Estimates, from a fitted model

compound | ML-estimated energy gap [eV]
Ga2ZnTb2Te4S3 | 1.44
Al4Cs4Si19 | 1.23
Rb0.25Cs0.75Cu | 2.14
In0.53Ga0.37Al0.092B0.008As | 0.92
AlAs0.11P0.89 | 2.32
CuTiHfO5 | 2.29
Cu0.5GePb1.4Hg0.35S4 | 1.54
Nb6CsBr11 | 1.08
TaAgS0.01Se1.99O7 | 3.56
Sm4GaSbO9 | 3.93
HgCr0.6Fe1.4Se4 | 0.56
Ba2CuCl2O2 | 2.08
Cs3Fe1.7Bi0.3Cl9 | 2.17
HgPrInSe4 | 1.76
In1.64Cu0.36Se2.5 | 1.10
trigonal Tm0.02Yb0.98I2 (P-3m1, #164) | 2.76
Ce2HgS4 | 1.85
CdAu6S8I4 | 1.74
Ce3TlH6S2O14 | 3.65
orthorhombic La6Na3ClN10 (P2_12_12_1, #19) | 1.86
Ba2LaTaO6 | 4.48
TeAsH3O7 | 4.12
Zn2Na3Sb5Cl2O11 | 3.44
GaZn9ErO12 | 3.17